ML estimates for real and hypothetical materials (not first-principles results).

We ran ML-r²SCAN+rVV10 on CuAu (101) on NbO (110) (remark: this method failed a lab check) and found that its W<sub>sep</sub> is 2.6 J/m^2.
We ran ML-r²SCAN+rVV10 on Ti (0001) on Pd<sub>2</sub>Si (10−11) (remark: this method failed a lab check) and found that its W<sub>sep</sub> is 4.0 J/m^2.